ML-r2SCAN predicts that Gd4GeCF4 in P31m has a static dielectric constant κ of 25.8. ML-HSE06 gives rhombohedral aluminum chromium fluoride AlCrF$_{6}$ in No. 148 a static dielectric constant κ of 5.04. ML-r2SCAN, with HSE06's ε∞ predicts that monoclinic copper calcium vanadium oxide CuCa$_{2}$V$_{2}$O$_{8}$ in No. 14 has a static dielectric constant κ of 10.6. ML-r2SCAN gives TiNbGa5O12 in Cc a static dielectric constant κ of 24.7. ML-r2SCAN gives tetragonal radium strontium fluoride Ra$_{4}$SrF$_{10}$ in No. 87 a static dielectric constant κ of 7.9. ML-r2SCAN+U predicts that rhombohedral Ca2MnWO6 in R3 has a static dielectric constant κ of 21.8. ML-HSE06 predicts that K2Ga2GeSeO9 in P21/m has a static dielectric constant κ of 8.6. ML-PBEsol+U gives cubic Sr$_{2}$GeO$_{4}$ in No. 227 a static dielectric constant κ of 12.4. ML-r2SCAN and r2SCAN+rVV10 predicts that orthorhombic niobium palladium selenide Nb$_{2}$Pd$_{3}$Se$_{8}$ in No. 55 has a static dielectric constant κ of 14.9. ML-r2SCAN+rVV10 gives monoclinic lithium mercury telluride Li$_{2}$Hg$_{3}$Te$_{4}$ in No. 5 a static dielectric constant κ of 18.8. ML-HSE06 predicts that hexagonal barium vanadium oxide Ba$_{4}$V$_{2}$O$_{9}$ in No. 176 has a static dielectric constant κ of 14.9. ML-r2SCAN gives tetragonal NaCaSeF in No. 129 a static dielectric constant κ of 10.8.